Estimates, from a fitted model

# ML-estimated band gap [eV]; ML-estimated enthalpy of formation from the elements [eV per atom]; ML-estimated bulk modulus K [GPa]
MgTm2Te0.6Se3.4: 2.1, -1.83, 55
Er4TmBS9: 2.3, -2.00, 82
Pr2Te3BrO9: 3.7, -2.13, 54
CoFeMo3O8: 1.1, -1.85, 153
SmGaO3: 4.9, -3.09, 185
KYO2: 6.1, -3.09, 85
SnY4S4O4: 2.3, -2.80, 101
Cs2SnI1.8Br4.2: 1.9, -1.34, 10.7